Surrogate-model predictions

surrogate r2SCAN+rVV10 predicts that P4/mmm MnIr(112) on I4/mmm MoSi2(110) has an interface separation energy of 4 J/m^2.